Surrogate-model predictions

Within ML-estimated r2SCAN+rVV10, a Pt2Ge3 (100)/AlB2 (0001) junction is found to have a work of separation per unit area of 3.02 J/m².

Within ML-estimated r2SCAN+rVV10, a Re (0001)/BaSrTi2O6 (110) [perovskite (100)] junction (remark: this method failed a lab check: work of separation) is found to have a work of separation per unit area of 1.74 J/m².

Within ML-estimated r2SCAN+rVV10, a Nb (100)/BaSnO3 (110) junction (remark: this method failed a lab check: work of separation) is found to have a work of separation per unit area of 3.26 J/m².

a Mo2B (101)/hexagonal MoS2 (0001) junction was studied in ML-estimated r2SCAN+rVV10 (remark: this method failed a lab check: work of separation), where its work of separation per unit area equals 1.54 J/m².

Within ML-estimated r2SCAN+rVV10, a LiPd (10-10)/MgCN2 (01-12) junction (remark: this method failed a lab check: work of separation) is found to have a work of separation per unit area of 0.78 J/m².

Within ML-estimated r2SCAN+rVV10, P63/mmc Hf(10-11) on P63/mmc NbSe2(0001) is found to have a work of separation per unit area of 2.96 J/m².

Within ML-estimated r2SCAN+rVV10, In(101) on BiOCl(001) (matlockite structure) (remark: this method failed a lab check: a work of adhesion's change between two substrates) is found to have an interface separation energy of 0.35 J/m².

Within ML-estimated r2SCAN+rVV10, a ZrN (100)/Hf2S (10-12) junction is found to have a work of separation per unit area of 3.17 J/m².

an YB4 (100)/HgF2 (111) junction was studied in ML-estimated r2SCAN+rVV10 (remark: this method failed a lab check: work of separation), where its work of separation per unit area equals 4.23 J/m².

Within ML-estimated r2SCAN+rVV10, a ZrH2 (101)/WB (112) junction is found to have a work of separation per unit area of 2.86 J/m².

a LaRu2 (100)/Bi2SiO5 (110) junction was studied in ML-estimated r2SCAN+rVV10 (remark: this method failed a lab check: work of separation), where its work of separation per unit area equals 2.92 J/m².

a WC (10-10)/InP (110) junction was studied in ML-estimated r2SCAN+rVV10 (remark: this method failed a lab check: work of separation), where its work of separation per unit area equals 1.59 J/m².

Within ML-estimated r2SCAN+rVV10, the TiC (001)/Pb (001) interface (remark: this method has passed no lab check, and failed one on pairs that react) is found to have an interface separation energy of 1.03 J/m².

Within ML-estimated r2SCAN+rVV10, P-3m1 PtSe2(0001) on P4/nmm NaMgAs(001) (remark: this method failed a lab check: work of separation) is found to have a work of separation per unit area of 0.41 J/m².

Within ML-estimated r2SCAN+rVV10, a SnO2 (110)/Ba2ZnN2 (001) junction is found to have a work of separation per unit area of 1.36 J/m².

P63/mmc Ti(10-11) on P4/mmm CoPt(101) was studied in ML-estimated r2SCAN+rVV10, where its work of separation per unit area equals 5.07 J/m².

the KTaO3 (110)/CoAl (110) interface was studied in ML-estimated r2SCAN+rVV10 (remark: this method failed a lab check: a work of adhesion's change between two substrates), where its interface separation energy equals 1.08 J/m².

an ErSb (100)/TiPtGe (110) junction was studied in ML-estimated r2SCAN+rVV10 (remark: this method failed a lab check: work of separation), where its work of separation per unit area equals 2 J/m².

a Ca (100)/Rb2Te (110) junction was studied in ML-estimated r2SCAN+rVV10 (remark: this method failed a lab check: work of separation), where its work of separation per unit area equals 0.4 J/m².

a FePt (100)/ThRh3 (100) junction was studied in ML-estimated r2SCAN+rVV10, where its work of separation per unit area equals 4.83 J/m².

Within ML-estimated r2SCAN+rVV10, the RuO2 (110)/Tl (0001) interface (remark: this method has passed no lab check, and failed one on pairs that react) is found to have an interface separation energy of 1.36 J/m².

a CdF2 (110)/cubic BN (110) junction was studied in ML-estimated r2SCAN+rVV10, where its work of separation per unit area equals 0.96 J/m².

Within ML-estimated r2SCAN+rVV10, a CoSn2 (101)/PtSn (10-10) junction is found to have a work of separation per unit area of 1.53 J/m².

Within ML-estimated r2SCAN+rVV10, a Be (0001)/Sc5Si3 (0001) junction is found to have a work of separation per unit area of 2.47 J/m².